{"compound": "rhombohedral KTlO2", "space_group": "R-3m", "method": "ML-r2SCAN", "cohesive energy with spin-orbit coupling [eV/atom]": 3.2}
{"compound": "rhombohedral Ti3Ni8Ag", "space_group": "R3m", "method": "ML-r2SCAN", "largest atomic moment [μB]": 0.25}
{"compound": "triclinic Ca3Cr8Fe3AsO21", "space_group": "P-1", "method": "ML-r²SCAN+U", "vibrational free energy (100 K) [meV/atom]": 70}
{"compound": "cubic Ba2ZnNbSc6", "space_group": "Fm-3m", "method": "ML-r2SCAN", "sunlight absorbed by an opaque piece [%]": 45}
{"compound": "tetragonal Pr2Co2GeSi", "space_group": "P4mm", "method": "ML-r2SCAN", "bulk over shear modulus": 1.6}
{"compound": "cubic Rb7NaCa8I24", "space_group": "P-43m", "method": "ML-r²SCAN+rVV10", "Poisson ratio": 0.31}
{"compound": "orthorhombic TaTeS2", "space_group": "Amm2", "method": "ML-r²SCAN+rVV10", "least unscreened plasma energy over polarisations [eV]": 0.9}
{"compound": "rhombohedral ScLiO2", "space_group": "R-3m", "method": "ML-r2SCAN", "electron Frohlich coupling": 3.2}
{"compound": "orthorhombic YCrS3", "space_group": "Pnma", "method": "ML-r2SCAN", "gap slope with pressure [meV/GPa]": -7}
{"compound": "rhombohedral Sr3Bi(BO3)3", "space_group": "R-3", "method": "ML-r2SCAN", "electron mass (in the ab plane) [m_e]": 3}
{"compound": "orthorhombic Bi4Mo2Pd9Ru9", "space_group": "Pnma", "method": "ML-r2SCAN", "colour CIELAB (L*)": 85}
{"compound": "ScRh4MoIn2", "space_group": "P4/mmm", "method": "ML-r2SCAN", "remark": "probably metallic, and in good metals electrons carry most of the heat", "minimum lattice thermal conductivity [W/(m K)]": 0.9}